Wherever a method is named below, the value is a machine-learned estimate of what it would give, not a calculation or measurement. Some random noise has been added.

Q: What is the surrogate DFT-HSE06 binding energy (positive if they attract) (between neutral defects) for P on N's site next to Si on N's site in BN (F-43m)? A: 0.9 eV.
For reference, the surrogate DFT-r2SCAN interfacial segregation energy (energy at the preferred interface site, taking the semiconductor interior as zero) for the Ta2Co/Si (001) interface with N substituting for Si (remark: an idealized interface) is about -2.4 eV.
Based on surrogate DFT-r2SCAN, the work of adhesion (energy per area to part the interface into relaxed surfaces, leaving the impurity where the energy is lower) for a layer of Tl (0001) on a substrate of Fe2P-type Pd2Si (0001) with 3.5e14 F atoms per square centimetre sandwiched between them (remark: not checked against measurements) is estimated at 1.2 J/m².
The surrogate DFT-r2SCAN data give the segregation energy (final minus initial energy as the dopant leaves the semiconductor interior for the best interface site) for S at an interstitial site in the interfacial region of HfMo2/SiGe (001) (remark: an idealized interface) as about -3.6 eV.
For a substitutional Ni impurity complexed with a substitutional Ca impurity in diamond cubic elemental silicon (Fd-3m, cubic), surrogate DFT-HSE06 gives the binding energy (positive if they attract) (between neutral defects) as about 1.88 eV.
Within the surrogate DFT-HSE06 approximation, the Eb (positive = bound) for neutral defects for the Sc-Fe pair (Sc_Cu–Fe_Cu) in dicopper oxide (Pn-3m) takes the value 1.62 eV.
The surrogate DFT-r2SCAN result for the segregation energy (dopant energy at the best interface site minus that inside the semiconductor) of one Au atom in an interstitial position at the interface of Cu3Se2 on Si (001) (remark: an idealized interface) is -1.90 eV.
Note on N at a site normally held by Si at the interface that Si (111) forms with Rh2Si (Co2Si type) (remark: an idealized interface): bulk-to-interface segregation energy with surrogate DFT-r2SCAN is -2.19 eV.
The surrogate DFT-HSE06 number for the E_bind (neutral pair from neutral constituents, energy cost of separating the pair) of a ruthenium–sulfur defect pair (Ru_Ge–S_i) in zinc-blende Si0.5Ge0.5 (modeled as an ordered alloy) is about 1.3 eV.
The surrogate DFT-r2SCAN data give the work of adhesion (energy per area to part the interface into relaxed surfaces, leaving the impurity where the energy is lower) for the W (110)-on-Ta-ended TaN (0001) (tungsten carbide type) interface carrying a sheet density of 1.3e15 F atoms per cm² (remark: not checked against measurements) as 0.2 J/m².
System: the Ag interstitial located at the Ge (111)/PtGe2 (CaCl2 type) boundary (remark: an idealized interface); functional: surrogate DFT-r2SCAN; segregation energy (final minus initial energy as the dopant leaves the semiconductor interior for the best interface site): -1.8 eV.
Density functional theory with surrogate DFT-r2SCAN puts the minimum segregation energy (interface minus semiconductor interior, at the most favourable site) for an extra F atom between lattice sites placed at the Y-on-Si (111) interface (remark: an idealized interface) at about -4.30 eV.
For the full dissociation energy (cost of separating the cluster into a vacancy and individual dopants, all neutral) of a vacancy whose nearest neighbours include two Zn and two Be in diamond cubic Si (Fd-3m), surrogate DFT-HSE06 yields 6.4 eV.
The predicted binding energy of the complex (neutral pair from neutral constituents, isolated defects minus complex) for interstitial Li next to interstitial Ru in rutile TiO2 (P42/mnm), using surrogate DFT-HSE06, is 0.44 eV.
